Output of a DFT surrogate for real and hypothetical materials:

compound  symmetry  system  method  remark  result
La10NiBiO12  C2/m  -  ML-r²SCAN  -  interband part of Im ε(ω) at a photon energy of 3 eV 2.96
PtAsS  Pmn2₁  -  ML-r²SCAN  -  C33 224 GPa
RbDy₂Ag₃Te₅  Pbcm  -  ML-r²SCAN+rVV10  4f levels left out  predicted dE_g/d ln V 2.49 eV
C₁₈H₃₆Br₈O₈S₂  P1̄  -  ML-HSE06  -  predicted electronic band gap E_g with SOC included 5.03 eV
SrAu2SnSe4  C2221  Sn vacancy, in the growth that favours it most  ML-r²SCAN+rVV10 with HSE06 band edges  further charges may be stable  defect formation energy at the valence band maximum (q = 0) 1.79 eV
Sr₃Ti₂InCo₅Si₃  C2/m  -  ML-r²SCAN  -  plasmonic figure of merit −ε′/ε″ at 633 nm 0.01
RbLu3Tl3CoF15  C222  -  ML-r²SCAN+U  -  gap to the next-higher conduction band in the same spin channel 0.39 eV
La₄Ni₄Al₃Sb₅  Immm  -  ML-r²SCAN+rVV10  -  reflectivity (550 nm) 44.9 %
Rb₃TaF₈  P6₃mc  -  ML-r²SCAN  -  predicted direct band gap 4.25 eV
SO₃  P2₁/m  -  ML-r²SCAN+rVV10  -  first-moment Debye temperature 1052 K
ZrNiCuIn  F4̄3m  -  ML-r²SCAN  -  transverse speed of sound 2.61 km/s
Ba₆Sr₄Be₂Se₃S₉  P3̄m1  -  ML-r²SCAN+rVV10  -  κ_L,min 0.562 W/(m K)
TmCr₃  Pm3̄m  -  ML-r²SCAN  -  bare intraband plasma frequency ħω_p 2.56 eV
Ti4Mn2Bi9Sb3  P212121  -  ML-r²SCAN  -  L* value 80.8
Hg₃GeTe₂F₆  Pm  -  ML-r²SCAN+rVV10 shifted to the HSE06 gap  -  static refractive index n(0) 2.30
Ba₂Na₃SbH₄  P4/nmm  evaluated at temperature T = 300 K  ML-r²SCAN  -  90% quantile of the κ_L-weighted phonon frequency distribution 136 cm⁻¹
C₈H₂₀N₁₀Ra  P2₁/c  -  ML-r²SCAN  -  r2SCAN-calculated gap in the absence of spin-orbit effects 4.64 eV
AgZnAl  P3m1  -  ML-r²SCAN  -  mean sound velocity v_m 2.12 km/s
Li6CaMnBiI9  P1  -  ML-r²SCAN+rVV10  -  E_CB2 − E_CB1 0.31 eV
ZrSn  Pnma  -  ML-r²SCAN  -  bulk modulus (K) 104 GPa
Y₈Al₇SbO₂₄  P1̄  -  ML-r²SCAN  -  Fröhlich electron-phonon coupling parameter for holes 5.5
WPt₆Cu  P4/mmm  -  ML-r²SCAN  -  bulk modulus (K) 268 GPa
PdTi₂S₆  P1̄  evaluated at temperature T = 300 K  ML-r²SCAN+rVV10  -  C_v-weighted anharmonic phonon linewidth as % of frequency 1.52
Ba₃Fe(TmO₃)₃  R3̄  -  ML-r²SCAN+U  -  splitting between the top valence band and the next same-spin band 0.003 eV
Y₂Mg₃B₂  C2/m  -  ML-r²SCAN  -  C13 36 GPa
TiPdZn₂  F4̄3m  -  ML-r²SCAN  -  reflectance at the dip 38.3 %
Y₄Au₃In₂  C2/m  -  ML-r²SCAN  -  first (lowest) plasmon energy 12.4 eV
YbIn₂O₄Cl  P4/mmm  -  ML-r²SCAN  -  in-plane (ab) hole effective mass 3.4 m_0
HgInSb₂  R3̄m  -  ML-r²SCAN+rVV10  -  elastic modulus 48.0 GPa
LaCuGa₆  P4/mmm  -  ML-r²SCAN  -  plasmonic figure of merit −ε′/ε″ at 633 nm 0.07
LaSiO₂N  Cmcm  -  ML-r²SCAN  -  slope of E_g versus pressure 18 meV/GPa
Mg3CdGa4Te10  I-4m2  -  ML-r²SCAN  -  elastic modulus 41.3 GPa